Values estimated by a neural network (not simulated directly):

amorphous Zr72Al28 oxynitride with 26% N by ML-r2SCAN with HSE06's shift (remark: a learned potential made the glass; this method failed a lab check) => estimated Tauc optical gap 3.64 eV